1. Zn2GaPN4 (space group I-4), substitutional carbon on the nitrogen site: ML-DFT-HSE06 (remark: further charges may be stable) (0/−) level relative to the valence band maximum 1.45 eV
2. C9H13NO3 (space group P2_1), carbon vacancy: ML-r²SCAN+rVV10 with HSE06 band edges (remark: further charges may be stable) (0/−) level relative to the valence band maximum 4.32 eV
3. CsLaSiO4 (space group P2_1/m), silicon vacancy: ML-DFT-HSE06 (remark: further charges may be stable) (0/−) level relative to the valence band maximum 2.67 eV
4. MgSe2 (space group Pa-3), Cl on Se's site: ML-DFT-HSE06 (remark: further charges may be stable) (0/−) level relative to the valence band maximum 1.24 eV
5. Ba2BiScO6 (space group Fm-3m), interstitial H: ML-r²SCAN with HSE06 band edges (remark: further charges may be stable) (0/−) level relative to the valence band maximum 2.89 eV
6. BiAlO3 (space group R3c), N on O's site: ML-DFT-HSE06 (remark: further charges may be stable) (0/−) level relative to the valence band maximum 1.47 eV
7. Ge2Si4As (space group P2), germanium-on-arsenic antisite: ML-r²SCAN+rVV10 with HSE06 band edges (remark: further charges may be stable) (0/−) level relative to the valence band maximum 0.09 eV
8. SrAgAsO4 (space group Cmcm), C on O's site: ML-DD-RSH-CAM (remark: further charges may be stable) (0/−) level relative to the valence band maximum 3.71 eV
9. AuAsO4 (space group C2/c), C on As's site: ML-DD-RSH-CAM (remark: further charges may be stable) (0/−) level relative to the valence band maximum 2.88 eV
10. KCu2VSe4 (space group Ama2), vanadium-on-copper antisite: ML-r²SCAN+rVV10 with HSE06 band edges (remark: further charges may be stable) (0/−) level relative to the valence band maximum 1.28 eV
11. Ca3Cu2Zn2As4 (space group P-3m1), substitutional lithium on the zinc site: ML-DFT-HSE06 (remark: further charges may be stable) (0/−) level relative to the valence band maximum 0.01 eV
12. Zn4PdPtS4O4 (space group I4_1md), substitutional lithium on the zinc site: ML-DFT-HSE06 (remark: further charges may be stable) (0/−) level relative to the valence band maximum 0.14 eV
13. BaGe(VO4)2 (space group C2/m), substitutional nitrogen on the oxygen site: ML-DFT-HSE06 (remark: further charges may be stable) (0/−) level relative to the valence band maximum 2.21 eV
14. SbON (space group P21/c), N on O's site: ML-DFT-HSE06 (remark: further charges may be stable) (0/−) level relative to the valence band maximum 0.78 eV
15. Ag2CdSiTe4 (space group I-42m), silver vacancy: ML-DD-RSH-CAM (remark: further charges may be stable) (0/−) level relative to the valence band maximum 0.03 eV
16. Li2MgSi (space group P-43m), magnesium vacancy: ML-DFT-HSE06 (remark: further charges may be stable) (0/−) level relative to the valence band maximum 0.00 eV
17. AgVO3·H2O (space group Pnma), N on O's site: ML-DFT-HSE06 (remark: further charges may be stable) (0/−) level relative to the valence band maximum 1.31 eV
18. C9H11FN2O3 (space group P-1), substitutional silicon on the nitrogen site: ML-DD-RSH-CAM (remark: further charges may be stable) (0/−) level relative to the valence band maximum 4.33 eV
19. SrCuSbOSe2 (space group P2_1/m), substitutional chlorine on the selenium site: ML-DFT-HSE06 (remark: further charges may be stable) (0/−) level relative to the valence band maximum 1.51 eV
20. Y4Ti4WO17 (space group P-1), substitutional aluminum on the titanium site: ML-DFT-HSE06 (remark: further charges may be stable) (0/−) level relative to the valence band maximum 0.95 eV
21. MgAl2SiN4 (space group I-42m), substitutional carbon on the nitrogen site: ML-r²SCAN with HSE06 band edges (remark: further charges may be stable) (0/−) level relative to the valence band maximum 2.48 eV
22. Ba3Sc2SiP5 (space group Pc), Mg on Sc's site: ML-r²SCAN with HSE06 band edges (remark: further charges may be stable) (0/−) level relative to the valence band maximum 0.19 eV
23. Pt2ZnTeS4 (space group P-1), substitutional oxygen on the tellurium site: ML-DFT-HSE06 (remark: further charges may be stable) (0/−) level relative to the valence band maximum 0.95 eV
24. Si2SnN4 (space group P-6), N on Si's site: ML-r²SCAN with HSE06 band edges (remark: further charges may be stable) (0/−) level relative to the valence band maximum 2.36 eV